Surrogate-model predictions

Calculations on interstitial Cr next to interstitial N in baddeleyite-type HfO2 with surrogate HSE06 yield a complex binding energy, Cr_i(+2) + N_i(0) → Cr_i–N_i(+2) of 1.28 eV.